Estimates for ideal, clean interfaces

| compound | method | remark | work of separation W$_{sep}$ [J/m²] |
|---|---|---|---|
| film of rhombohedral PdCoO$_2$ (01$\bar{1}$2) on orthorhombic barium magnesium fluoride (010) | ML-r²SCAN+rVV10 | this method failed a lab check: work of separation | 0.67 |
| film of rhombohedral HgIn (11$\bar{2}$0) on orthorhombic Li$_2$PdO$_2$ (001) | ML-r²SCAN+rVV10 | this method failed a lab check: work of separation | 0.53 |
| RuAl(110) on Sc-ended ScB2(0001) (aluminium diboride structure) | ML-r²SCAN+rVV10 | this method has passed no lab check, and failed one on pairs that react | 3.94 |
| film of fcc gold (100) on monoclinic lead sesquioxide (10$\bar{1}$) | ML-r²SCAN+rVV10 | this method failed a lab check: work of separation | 1.04 |
| film of cubic hafnium nitride (100) on antiperovskite Na$_3$OCl (110) | ML-r²SCAN+rVV10 | this method failed a lab check: work of separation | 0.75 |
| zirconium (0001) in contact with yttrium fluoride (010) | ML-r²SCAN+rVV10 | this method failed a lab check: a work of adhesion's change between two substrates | 0.79 |
| R-3m BaSiF6(11-20) on Fm-3m Cs2PtCl6(111) | ML-r²SCAN+rVV10 | - | 0.26 |
| Pm-3m YbPd(110) on P3221 SiO2(01-11) | ML-r²SCAN+rVV10 | this method failed a lab check: work of separation | 2.24 |